# Approximate values from a learned model (not simulated directly)

We ran ML-r²SCAN+U on the (001) surface of Li₂CuFeO₄ in P2/m, monoclinic (from the bulk band edges) and found that its ionization energy is 4.21 eV.
When the (001) surface of CaC₂O₄ in P2₁, monoclinic (from the bulk band edges) is calculated with ML-r²SCAN, the ionization energy is 7.21 eV.
We ran ML-HSE on the (112) surface of Tb3Si2Se8I in C2/c (from the bulk band edges) (remark: 4f levels left out) and found that its ionization energy is 6.64 eV.
When the (021) surface of Eu₃Y(PO₄)₄ in Cm, monoclinic (from the bulk band edges) is calculated with ML-r²SCAN, the ionization energy is 7.35 eV.
When the (110) surface of Cd₁₂Te₂Se₉O in Pmn2₁, orthorhombic (from the bulk band edges) is calculated with ML-HSE, the ionization energy is 6.13 eV.
When the (010) surface of Ba₃CoPS₇ in Pnma, orthorhombic (from the bulk band edges) is calculated with ML-r²SCAN+rVV10, the ionization energy is 4.75 eV.
When the (011) surface of AlF2 in C2/c (from the bulk band edges) is calculated with ML-r²SCAN, the ionization energy is 5.69 eV.
When the (001) surface of RuAsS in P2₁/c, monoclinic (from the bulk band edges) is calculated with ML-HSE, the ionization energy is 5.69 eV.
When the (010) surface of Hg₆Ge₄Te₁₃Se in Pnc2, orthorhombic (from the bulk band edges) is calculated with ML-HSE, the ionization energy is 5.27 eV.
When the (01-12) surface of Al₃CrO₆ in R32, rhombohedral (from the bulk band edges) is calculated with ML-HSE, the ionization energy is 7.30 eV.
When the (031) surface of Dy₂FeAsO₇ in Imma, orthorhombic (from the bulk band edges) is calculated with ML-r²SCAN+U (remark: 4f levels left out), the ionization energy is 6.39 eV.
When the (10-1) surface of CsCr₂(NO₄)₂(OH)₂ in C2/c, monoclinic (from the bulk band edges) is calculated with ML-HSE, the ionization energy is 8.31 eV.
We ran ML-HSE on the (100) surface of AlBS₃ in Cmc2₁, orthorhombic (from the bulk band edges) and found that its ionization energy is 6.84 eV.
When the (100) surface of Ba2SeS in P4/mmm (from the bulk band edges) is calculated with ML-HSE, the ionization energy is 4.99 eV.
When the (0001) surface of CuBe₂CrO₄ in P-3m1, trigonal (from the bulk band edges) is calculated with ML-HSE, the ionization energy is 5.02 eV.
We ran ML-HSE on the (-112) surface of AsH₁₉C₁₀Se₅N₂O in P-1, triclinic (from the bulk band edges) and found that its ionization energy is 5.60 eV.
When the (11-20) surface of NaMoAsS in R3m (from the bulk band edges) is calculated with ML-r²SCAN+rVV10, the ionization energy is 3.95 eV.
When the (0001) surface of GaAlF6 in R-3 (from the bulk band edges) is calculated with ML-HSE, the ionization energy is 12.06 eV.
We ran ML-r²SCAN+rVV10 on the (201) surface of LiInSiTe4 in P2221 (from the bulk band edges) and found that its ionization energy is 5.66 eV.
We ran ML-HSE on the (001) surface of YAlO₂S in P4mm, tetragonal (from the bulk band edges) and found that its ionization energy is 7.56 eV.
We ran ML-HSE on the (11-20) surface of BaSr₂MgHf₂O₈ in P-3m1, trigonal (from the bulk band edges) and found that its ionization energy is 6.67 eV.
We ran ML-r²SCAN+rVV10 on the (101) surface of ScPS₃ in Pnma, orthorhombic (from the bulk band edges) and found that its ionization energy is 5.64 eV.
When the (10-10) surface of NaNd₃SiTe₇ in P6₃, hexagonal (from the bulk band edges) is calculated with ML-r²SCAN (remark: 4f levels left out), the ionization energy is 4.62 eV.
When the (101) surface of Mg4Cd2Hg5Te11 in I-4 (from the bulk band edges) is calculated with ML-r²SCAN+rVV10, the ionization energy is 5.58 eV.